Approximate values from a learned model for known or invented materials.

When the (101) surface of tetragonal Y18Mg8Zn14Ni in #99 is calculated with ML-RPBE, the adsorption energy of CO by RPBE is -1.97 eV.

We ran ML-DFT-r2SCAN on the Sc–Si antisite pair in cubic Si3Sc in #223 (charge: 0) and found that its energy to exchange two nearby atoms is 2.14 eV.

When amorphous titanium tantalum niobium oxide (Ti0.44Ta0.29Nb0.27O2.28) is calculated with ML-r²SCAN+rVV10 (remark: a learned potential made the glass), the Young's modulus is 94 GPa.

When amorphous germanium yttrium oxide (Ge0.73Y0.27O1.865) is calculated with an ML model of a learned potential, the density is 3.99 g/cm³.

When a neutral Al vacancy defect in cubic Ba3Cr2Al18 in #227 (Al-rich growth conditions) is calculated with ML-DFT-r2SCAN, the formation energy is 0.85 eV.

When the (111) surface of monoclinic HfZr4C in #15 is calculated with ML-DFT-r2SCAN, the surface energy is 1.94 J/m2.

We ran ML-r²SCAN+rVV10 on amorphous zirconium gallium oxide (Zr0.84Ga0.16O1.92) (remark: a learned potential made the glass) and found that its formation energy is -3.43 eV/atom.

We ran ML-DFT-r2SCAN on monoclinic Y2O2(TeO4) in #15 and found that its static dielectric constant is 14.4.